{"compound": "Immm Li2PdO2(001) on P4/nbm BaAl2Te4(100)", "method": "ML-r2SCAN+rVV10", "remark": "this method failed a lab check", "ideal work of separation [J m⁻²]": 0.27}
{"compound": "Sr₂Cu₂IrO₆", "space_group": "R-3m", "method": "ML-HSE", "estimated band gap Eg [eV]": 0.52}